# A fitted model's guesses for real and hypothetical materials (not simulated directly)

[ML-r²SCAN with HSE06 band edges] TiNb3O6 [R-3], N on O's site, in the growth that favours it most (remark: further charges may be stable): formation energy with Fermi level in mid gap = 0.9 eV
[an ML model of the study of a defect (r²SCAN, against HSE06's band edges, with one trapped carrier's self-interaction removed)] cubic MgS [Fm-3m], Se(S) (remark: further charges may be stable): defect's formation energy in mid-gap, under the growth that favours it = 0.2 eV
[ML-r²SCAN with HSE06 band edges] monoclinic BaSc2Si3O10 [P21/m], La(Ba), in the growth that favours it most (remark: further charges may be stable): formation energy with Fermi level in mid gap = -0.4 eV
[ML-r²SCAN with HSE06 band edges] monoclinic Rb2Ga2(SeO3)3F2 [Cm], V(F), in the growth that favours it most (remark: further charges may be stable): formation energy with Fermi level in mid gap = 1.1 eV
[ML-r²SCAN with HSE06 band edges] tetragonal MgAs4 [P41212], Si(As), in the growth that favours it most (remark: further charges may be stable): formation energy with Fermi level in mid gap = 0.7 eV
[ML-r²SCAN+rVV10 with HSE06 band edges] cubic Ca3AsCl3 [Pm-3m], N(As), in the growth that favours it most (remark: further charges may be stable): formation energy with Fermi level in mid gap = 1.1 eV
[ML-r²SCAN+rVV10 with HSE06 band edges] RbK2AlAs2 [Ibam], interstitial As, in the growth that favours it most (remark: further charges may be stable): formation energy with Fermi level in mid gap = 1.3 eV
[ML-r²SCAN+rVV10 with HSE06 band edges] hexagonal ordered W0.875Mo0.125Se2 [P-6m2], Bi(Se), in the growth that favours it most (remark: further charges may be stable): formation energy with Fermi level in mid gap = 1.0 eV
[an ML model of the study of a defect (r²SCAN, against HSE06's band edges)] rhombohedral PtSi64 [R-3m], H(i) (remark: further charges may be stable): defect's formation energy in mid-gap, under the growth that favours it = 1.5 eV
[ML-r²SCAN with HSE06 band edges] KLi4NbO5 [P-1], interstitial H, in the growth that favours it most (remark: further charges may be stable): formation energy with Fermi level in mid gap = 1.1 eV
[an ML model of the study of a defect (r²SCAN, against HSE06's band edges)] orthorhombic YGaN2 [Pna21], Zr(Y) (remark: further charges may be stable): defect's formation energy in mid-gap, under the growth that favours it = -0.2 eV
[ML-r²SCAN with HSE06 band edges] monoclinic CaGa4S7 [C2/m], Tb(Ca), in the growth that favours it most (remark: further charges may be stable): formation energy with Fermi level in mid gap = 0.0 eV
[an ML model of the study of a defect (r²SCAN+rVV10, against HSE06's band edges)] rhombohedral Al3ScTe6 [R-3], V(Al) (remark: further charges may be stable): defect's formation energy in mid-gap, under the growth that favours it = 0.9 eV
[ML-r²SCAN+rVV10 with HSE06 band edges] tetragonal ordered GaAs0.5P0.5 [P-4m2], Sr(As), in the growth that favours it most (remark: further charges may be stable): formation energy with Fermi level in mid gap = 3.3 eV
[ML-r²SCAN with HSE06 band edges] tetragonal AgZn2AlTe4 [I-42m], O(i), in the growth that favours it most (remark: further charges may be stable): formation energy with Fermi level in mid gap = 2.8 eV
[ML-r²SCAN+rVV10 with HSE06 band edges] monoclinic AsS2 [P21], Si(S), in the growth that favours it most (remark: further charges may be stable): formation energy with Fermi level in mid gap = 2.6 eV